Ag8Ga10Zn27Ba15 (Immm, No. 71); ML-r2SCAN; localized surface plasmon resonance quality factor −ε1/ε2 at 633 nm 0.28
La24Al3Fe8Ag6 (C2/m); ML-r2SCAN; localized surface plasmon resonance quality factor −ε1/ε2 at 633 nm 0.25
Hf5TiIn6 (Immm); ML-r2SCAN; localized surface plasmon resonance quality factor −ε1/ε2 at 633 nm 0.00
Mn (Cmmm); ML-r2SCAN+rVV10; localized surface plasmon resonance quality factor −ε1/ε2 at 633 nm 0.02
La3S8Sn (R3m, No. 160); ML-r2SCAN; localized surface plasmon resonance quality factor −ε1/ε2 at 633 nm 0.00
Sn4Ga2InZn2Ge (C2/m, No. 12); ML-r2SCAN; localized surface plasmon resonance quality factor −ε1/ε2 at 633 nm 1.05
GaPt2Ca8 (C2/m, No. 12); ML-r2SCAN; localized surface plasmon resonance quality factor −ε1/ε2 at 633 nm 0.64
Ru6LaGe4 (P2/m, No. 10); ML-r2SCAN; localized surface plasmon resonance quality factor −ε1/ε2 at 633 nm 0.00
SrScAu (P4/nmm); ML-r2SCAN; localized surface plasmon resonance quality factor −ε1/ε2 at 633 nm 0.18
Mg2CuNi9 (P4/mmm, No. 123); ML-r2SCAN; localized surface plasmon resonance quality factor −ε1/ε2 at 633 nm 0.61
VAu2Sb9 (P4/mmm, No. 123); ML-r2SCAN; localized surface plasmon resonance quality factor −ε1/ε2 at 633 nm 0.47
Mg4Ni2Ca3 (C2/m, No. 12); ML-r2SCAN; localized surface plasmon resonance quality factor −ε1/ε2 at 633 nm 0.76
AuZn3Pd12 (P4/mmm, No. 123); ML-r2SCAN; localized surface plasmon resonance quality factor −ε1/ε2 at 633 nm 0.60
Mg2PtPd3 (P4/mmm, No. 123); ML-r2SCAN; localized surface plasmon resonance quality factor −ε1/ε2 at 633 nm 0.53
MnRu4In2P (I4/mcm); ML-r2SCAN; localized surface plasmon resonance quality factor −ε1/ε2 at 633 nm 0.02
Mg4NbPd5 (P4/mmm); ML-r2SCAN; localized surface plasmon resonance quality factor −ε1/ε2 at 633 nm 0.72
PtPd2Sr (R-3m, No. 166); ML-r2SCAN; localized surface plasmon resonance quality factor −ε1/ε2 at 633 nm 0.28
AlMnLa (Imm2, No. 44); ML-r2SCAN; localized surface plasmon resonance quality factor −ε1/ε2 at 633 nm 0.11
LaV2PdGa4 (R-3m); ML-r2SCAN; localized surface plasmon resonance quality factor −ε1/ε2 at 633 nm 0.02
Ni7Zn2Ba2Sr (R-3m, No. 166); ML-r2SCAN; localized surface plasmon resonance quality factor −ε1/ε2 at 633 nm 0.19
YAg8Li4 (I4/mmm); ML-r2SCAN; localized surface plasmon resonance quality factor −ε1/ε2 at 633 nm 2.38
PtV4 (Pnnm, No. 58); ML-r2SCAN; localized surface plasmon resonance quality factor −ε1/ε2 at 633 nm 0.16
Zn3PtRh2La3 (P-62m, No. 189); ML-r2SCAN; localized surface plasmon resonance quality factor −ε1/ε2 at 633 nm 0.15
Bi2PdSrGe (P-3m1, No. 164); ML-r2SCAN; localized surface plasmon resonance quality factor −ε1/ε2 at 633 nm 0.21